Machine-learning estimates, not calculations

hexagonal SrAg$_{5}$(0001) deposited on cubic ZrC(100) | ML-estimated r2SCAN+rVV10 | W$_{sep}$: 1.51 J m-2
Pm-3m NbO(100) on Pa-3 PdAs2(100) | ML-estimated r2SCAN+rVV10 | W$_{sep}$: 3.18 J m-2
rock-salt TbAs(100) deposited on cubic BaSe(100) | ML-estimated r2SCAN+rVV10 (remark: this method failed a lab check: work of separation) | W$_{sep}$: 0.61 J m-2
tetragonal CrO$_{2}$(110) deposited on α-Po(100) | ML-estimated r2SCAN+rVV10 | W$_{sep}$: 1.29 J m-2
hexagonal BaAg$_{5}$(0001) deposited on hexagonal BaAgSb(0001) | ML-estimated r2SCAN+rVV10 (remark: this method failed a lab check: work of separation) | W$_{sep}$: 0.84 J m-2
I41md NbAs(001) on P63/mmc NiAs(10-11) | ML-estimated r2SCAN+rVV10 | W$_{sep}$: 3.81 J m-2
fcc Pt(100) deposited on tetragonal Ta$_{4}$N$_{5}$(001) | ML-estimated r2SCAN+rVV10 | W$_{sep}$: 3.45 J m-2
rhombohedral HgIn(01$\bar{1}$2) deposited on rhombohedral MgCO$_{3}$(10$\bar{1}$4) | ML-estimated r2SCAN+rVV10 (remark: this method failed a lab check: work of separation) | W$_{sep}$: 0.38 J m-2
rhombohedral Bi$_{2}$Se$_{3}$(0001) deposited on cubic SrO(100) | ML-estimated r2SCAN+rVV10 | W$_{sep}$: 0.4 J m-2
hexagonal LaGa$_{2}$(0001) deposited on cubic NbN(100) | ML-estimated r2SCAN+rVV10 | W$_{sep}$: 1.83 J m-2
orthorhombic LiC(101) deposited on trigonal Rb$_{2}$PtC$_{2}$(10$\bar{1}$0) | ML-estimated r2SCAN+rVV10 | W$_{sep}$: 0.32 J m-2
rhombohedral Y$_{2}$C(0001) deposited on tetragonal NbTe$_{4}$(110) | ML-estimated r2SCAN+rVV10 | W$_{sep}$: 2.27 J m-2
Pb(001)–SrF$_{2}$(111) interface | ML-estimated r2SCAN+rVV10 (remark: this method failed a lab check: a work of adhesion's change between two substrates) | W$_{sep}$: 0.26 J m-2
tetragonal Ti$_{4}$O$_{5}$(101) deposited on marcasite-type OsSb$_{2}$(010) | ML-estimated r2SCAN+rVV10 (remark: this method failed a lab check: work of separation) | W$_{sep}$: 2.46 J m-2
trigonal Ti$_{2}$O(0001) deposited on hexagonal WC(11$\bar{2}$0) | ML-estimated r2SCAN+rVV10 | W$_{sep}$: 6.4 J m-2
monoclinic Sr$_{2}$Ru$_{3}$O$_{10}$(100) deposited on bcc V(110) | ML-estimated r2SCAN+rVV10 | W$_{sep}$: 4.29 J m-2
Au(111)–rutile-structured SiO$_{2}$(100) interface | ML-estimated r2SCAN+rVV10 (remark: this method failed a lab check: a work of adhesion's change between two substrates) | W$_{sep}$: 0.39 J m-2
Bi(0001)–Nb$_{2}$O$_{5}$(110) interface | ML-estimated r2SCAN+rVV10 (remark: this method failed a lab check: a work of adhesion's change between two substrates) | W$_{sep}$: 0.4 J m-2
R-3m LiPb(01-12) on Pm-3m YZn(111) | ML-estimated r2SCAN+rVV10 | W$_{sep}$: 1.58 J m-2
cubic PbSe(110) deposited on cubic ZrO$_{2}$(110) | ML-estimated r2SCAN+rVV10 | W$_{sep}$: 0.78 J m-2
Pm-3m FeNi3(100) on C2/c Ta2O5(110) | ML-estimated r2SCAN+rVV10 (remark: this method failed a lab check: work of separation) | W$_{sep}$: 1.55 J m-2
hexagonal ZrNi$_{3}$(10$\bar{1}$0) deposited on rhombohedral CrBr$_{3}$(0001) | ML-estimated r2SCAN+rVV10 (remark: this method failed a lab check: work of separation) | W$_{sep}$: 0.67 J m-2
Im-3m Fe(100) on P-3m1 SnS2(0001) | ML-estimated r2SCAN+rVV10 (remark: this method failed a lab check: work of separation) | W$_{sep}$: 2.48 J m-2
tetragonal NbP(101) deposited on antiperovskite Ti$_{3}$InN(110) | ML-estimated r2SCAN+rVV10 | W$_{sep}$: 4.36 J m-2
orthorhombic Sc$_{2}$S$_{3}$(001) deposited on cubic InP(110) | ML-estimated r2SCAN+rVV10 | W$_{sep}$: 0.64 J m-2
orthorhombic LaRh(010) deposited on tetragonal BaCu$_{2}$O$_{2}$(001) | ML-estimated r2SCAN+rVV10 (remark: this method failed a lab check: work of separation) | W$_{sep}$: 2.17 J m-2
WC-type MoP(10$\bar{1}$1) deposited on hexagonal SrAgP(10$\bar{1}$0) | ML-estimated r2SCAN+rVV10 (remark: this method failed a lab check: work of separation) | W$_{sep}$: 1.5 J m-2
tetragonal Y₂BiO₂ (001)/tetragonal Cu₂ZnGeS₄ (110) interface | ML-estimated r2SCAN+rVV10 (remark: this method failed a lab check: work of separation) | W$_{sep}$: 2.33 J m-2
hexagonal ZrNi$_{3}$(10$\bar{1}$0) deposited on body-centered tetragonal In(001) | ML-estimated r2SCAN+rVV10 | W$_{sep}$: 2.91 J m-2
rhombohedral Y$_{2}$C(10$\bar{1}$4) deposited on trigonal Er$_{2}$O$_{2}$Se(01$\bar{1}$1) | ML-estimated r2SCAN+rVV10 (remark: this method failed a lab check: work of separation) | W$_{sep}$: 1.74 J m-2
Fm-3m Ni(110) on P63/mmc Lu(10-10) | ML-estimated r2SCAN+rVV10 | W$_{sep}$: 4.57 J m-2
Pm-3m CoAl(110) on P21/c LaTaO4(001) | ML-estimated r2SCAN+rVV10 (remark: this method failed a lab check: work of separation) | W$_{sep}$: 0.89 J m-2